These calculated values have been blurred a little, so none is exact

Within approximate HSE06 hybrid DFT, Sr on Hf's site next to Ta on Hf's site in monoclinic HfO2 (space group P21/c) (remark: the host may rearrange around Sr_Hf–Ta_Hf(+1); the host may rearrange around Sr_Hf(0)) is found to have a pair binding energy (Sr_Hf^{0} + Ta_Hf^{+1} -> (Sr_Hf-Ta_Hf)^{+1}, positive if bound) of -0.12 eV.